ML estimates for possibly hypothetical materials

When SrCa2FeH8 (P-3m1, No. 164) is calculated with ML-HSE06, the predicted band gap is 3.26 eV.
When InCu2TePtSe3 (P-1, No. 2) is calculated with ML-HSE06, the predicted band gap is 0.00 eV.
We ran ML-HSE06 on CaBiGeN3 (Cc) and found that its predicted band gap is 2.80 eV.
When Cs2NaLaH4F2 (Imm2, No. 44) is calculated with ML-HSE06, the predicted band gap is 3.64 eV.
When Fr2Co3(SO4)3(OH)2·2H2O (Cmc21) is calculated with ML-HSE06, the predicted band gap is 4.85 eV.
When Rb2CsZrSeClF4 (P-1, No. 2) is calculated with ML-HSE06, the predicted band gap is 4.50 eV.
We ran ML-HSE06 on CaAlF (Cmcm, No. 63) and found that its predicted band gap is 0.00 eV.
When Ba3Ca2O5 (C2/m, No. 12) is calculated with ML-GW (G₀W₀@r2SCAN), the predicted band gap is 4.27 eV.
When In3ZrSe6 (P2_1/m, No. 11) is calculated with ML-HSE06, the predicted band gap is 0.00 eV.
We ran ML-HSE06 on Ti7Te12S2 (I-42d, No. 122) and found that its predicted band gap is 0.00 eV.
We ran ML-HSE06 on RbMgTeAt3O2 (P4/mbm, No. 127) and found that its predicted band gap is 1.36 eV.
When BaZnSbAu6F4 (P4/mbm, No. 127) is calculated with ML-HSE06, the predicted band gap is 0.00 eV.